Estimates for ideal, clean interfaces

| crystal | functional | remark | interface separation energy [J/m^2] |
|---|---|---|---|
| cubic LaSe (100)/tetragonal CoGa3 (100) interface | ML-r2SCAN+rVV10 | - | 1.8 |
| hexagonal Tb (0001)/hexagonal Nb2GaC (0001) interface | ML-r2SCAN+rVV10 | - | 3.4 |
| hexagonal Pt2Ge (10-10)/hexagonal Hf2S (0001) interface | ML-r2SCAN+rVV10 | - | 4.9 |
| M-LiTa3O8 (110)/SiO2 (110) (I-42d) interface | ML-r2SCAN+rVV10 | - | 1.1 |
| P213 CoSi(100) on P63/mmc BN(0001) | ML-r2SCAN+rVV10 | this method failed a lab check: work of separation | 0.4 |
| hexagonal NbSe2 (0001)/hexagonal VB2 (10-12) interface | ML-r2SCAN+rVV10 | - | 1.8 |
| rhombohedral Ga2O3 (0001)/orthorhombic CsS (010) interface | ML-r2SCAN+rVV10 | - | 1 |
| rhombohedral RbLaS2 (10-14)/orthorhombic CuSbS2 (001) interface | ML-r2SCAN+rVV10 | - | 0.5 |
| trigonal BaZnO2 (10-10)/orthorhombic Ca3SiO (110) interface | ML-r2SCAN+rVV10 | - | 1.6 |
| Cmcm LaRh(010) on P4/mmm SrNb4O6(001) | ML-r2SCAN+rVV10 | - | 2.4 |
| Pnma PdSi(111) on P63/mmc MoTe2(0001) | ML-r2SCAN+rVV10 | this method failed a lab check: work of separation | 0.9 |
| R-3m Pt2Te3(0001) on R-3 CaSnO3(0001) | ML-r2SCAN+rVV10 | this method failed a lab check: work of separation | 0.4 |
| 3C-Ag (100)/trigonal Ge2As2Te5 (0001) interface | ML-r2SCAN+rVV10 | this method failed a lab check: work of separation | 1 |
| tetragonal Ta3B2 (110)/cubic LaSe (100) interface | ML-r2SCAN+rVV10 | - | 2.5 |
| P4/nmm ZrS(001) on I4/mmm In(110) | ML-r2SCAN+rVV10 | - | 0.8 |
| Fm-3m PrH2(111) on Fm-3m HfO2(111) | ML-r2SCAN+rVV10 | this method failed a lab check: work of separation | 1.2 |